# Properties predicted by machine learning for real and hypothetical materials (not simulated directly)

Cc BiScO3(010) on Fd-3m Ge(100) / ML-r2SCAN+rVV10 (remark: this method failed a lab check) / work per unit area to separate the interface into two free surfaces 1.28 J/m^2
Fd-3m LaMg2(100) on Pnna GeAsSe(001) / ML-r2SCAN+rVV10 (remark: this method failed a lab check) / work per unit area to separate the interface into two free surfaces 2.22 J/m^2
Ir (110) (Fm-3m) grown on ZnO (10-10) (P6_3mc) / ML-r2SCAN+rVV10 (remark: this method failed a lab check) / work per unit area to separate the interface into two free surfaces 2.22 J/m^2
TaB (001) (Cmcm) grown on MoS2 (0001) (P6_3/mmc) / ML-r2SCAN+rVV10 (remark: this method failed a lab check) / work per unit area to separate the interface into two free surfaces 1.27 J/m^2
NaBr (110) (Fm-3m) grown on BeTe (110) (F-43m) / ML-r2SCAN+rVV10 (remark: this method failed a lab check) / work per unit area to separate the interface into two free surfaces 0.51 J/m^2
Zr5Te4 (100) (I4/m) grown on SrZn2As2 (0001) (P-3m1) / ML-r2SCAN+rVV10 (remark: this method failed a lab check) / work per unit area to separate the interface into two free surfaces 0.52 J/m^2
HfN (100) (Fm-3m) grown on MgAl2C2 (0001) (P-3m1) / ML-r2SCAN+rVV10 (remark: this method failed a lab check) / work per unit area to separate the interface into two free surfaces 1.74 J/m^2
TiRu (100) (Pm-3m) grown on Si (110) (Fd-3m), coincidence cell 3 / ML-r2SCAN+rVV10 (remark: this method failed a lab check) / work per unit area to separate the interface into two free surfaces 4.40 J/m^2
CaGeN2 (001) (I-42d) grown on AlGaAs2 (001) (P-4m2) [zincblende (100)] / ML-r2SCAN+rVV10 (remark: this method failed a lab check) / work per unit area to separate the interface into two free surfaces 1.91 J/m^2
Pm-3m ScPd3(110) on Fm-3m Co2MnGa(110) / ML-r2SCAN+rVV10 (remark: this method failed a lab check) / work per unit area to separate the interface into two free surfaces 3.85 J/m^2
Yb (100) (Fm-3m) grown on Cu (100) (Fm-3m), coincidence cell 4 / ML-r2SCAN+rVV10 (remark: this method failed a lab check) / work per unit area to separate the interface into two free surfaces 2.38 J/m^2
Nb3S4 (10-10) (P6_3/m) grown on SiO2 (110) (I-42d) / ML-r2SCAN+rVV10 (remark: this method failed a lab check) / work per unit area to separate the interface into two free surfaces 1.53 J/m^2
I-42d CuInSe2(110) on Pnma Sb2S3(100) / ML-r2SCAN+rVV10 (remark: this method failed a lab check) / work per unit area to separate the interface into two free surfaces 0.32 J/m^2
MgO (100) (Fm-3m) grown on Rb2S (111) (Fm-3m) / ML-r2SCAN+rVV10 (remark: this method failed a lab check) / work per unit area to separate the interface into two free surfaces 0.20 J/m^2
Fm-3m TmN(100) on P63mc AlN(10-10), fit 2 / ML-r2SCAN+rVV10 (remark: this method failed a lab check) / work per unit area to separate the interface into two free surfaces 1.48 J/m^2
FePt (001) (P4/mmm) grown on CoAl2O4 (100) (Fd-3m) / ML-r2SCAN+rVV10 (remark: this method failed a lab check) / work per unit area to separate the interface into two free surfaces 2.76 J/m^2
NaCl (100) (Fm-3m) grown on MoC (10-10) (P-6m2) / ML-r2SCAN+rVV10 (remark: this method failed a lab check) / work per unit area to separate the interface into two free surfaces 0.34 J/m^2
Im-3m Na(100) on Fm-3m Au(111), fit 2 / ML-r2SCAN+rVV10 (remark: this method failed a lab check) / work per unit area to separate the interface into two free surfaces 1.58 J/m^2
AcOBr (001) (P4/nmm) grown on BaTiO3 (100) (Amm2) / ML-r2SCAN+rVV10 (remark: this method failed a lab check) / work per unit area to separate the interface into two free surfaces 0.50 J/m^2
CdGeAs2 (110) (I-42d) grown on CdTe (110) (F-43m) / ML-r2SCAN+rVV10 (remark: this method failed a lab check) / work per unit area to separate the interface into two free surfaces 0.52 J/m^2
Bi2Al4O9 (100) (Pbam) grown on FePt (100) (P4/mmm), coincidence cell 3 / ML-r2SCAN+rVV10 (remark: this method failed a lab check) / work per unit area to separate the interface into two free surfaces 1.89 J/m^2
BeF2 (10-10) (P3_121) grown on YNiSb (110) (F-43m), coincidence cell 2 / ML-r2SCAN+rVV10 (remark: this method failed a lab check) / work per unit area to separate the interface into two free surfaces 1.21 J/m^2
ZrO2 (100) (Pca2_1) grown on ZrSe3 (001) (P2_1/m) / ML-r2SCAN+rVV10 (remark: this method failed a lab check) / work per unit area to separate the interface into two free surfaces 0.37 J/m^2
SrZrO3 (001) (Pnma) grown on Ba3P4 (100) (Fdd2) / ML-r2SCAN+rVV10 (remark: this method failed a lab check) / work per unit area to separate the interface into two free surfaces 0.97 J/m^2